Output of a DFT surrogate for possibly hypothetical materials:

According to ML-r2SCAN, ScHfP$_{2}$ (#141) has a plasma energy in r2SCAN of 5.2 eV.
At the ML-r2SCAN level, Mn$_{15}$AlGa$_{4}$Co$_{2}$ (#225) shows a plasma frequency of 2.2 eV.
At the ML-r2SCAN level, Hf$_{16}$N$_{3}$Cl$_{3}$O$_{2}$ (#12) shows a plasma frequency of 2.1 eV.
At the ML-r2SCAN level, PtRhTe3 (P63mc) shows a plasma frequency of 3.9 eV.
According to ML-r2SCAN, NbVMn2Co4 (R-3m) has a plasma frequency of 2.8 eV.
According to ML-r2SCAN, ordered Mg$_{0.8}$Hg$_{0.2}$ (#87) has a plasma frequency of 7.3 eV.
According to ML-r2SCAN, ScRuIrAl (#216) has a plasma frequency of 5.8 eV.
According to ML-r2SCAN, Y$_{3}$Au$_{4}$Zn$_{7}$ (#12) has a plasma frequency of 4.1 eV.
According to ML-r2SCAN, Ca$_{2}$NiPt$_{4}$Ga$_{3}$ (#115) has a plasma frequency of 3.3 eV.
According to ML-r2SCAN, MgCoCuAl (#216) has a plasma frequency of 5.2 eV.
According to ML-r2SCAN, TiAl$_{4}$Fe$_{5}$Pt$_{2}$ (#131) has a plasma frequency of 3.1 eV.
According to ML-r2SCAN, MgCu$_{4}$In (#216) has a plasma frequency of 7.0 eV.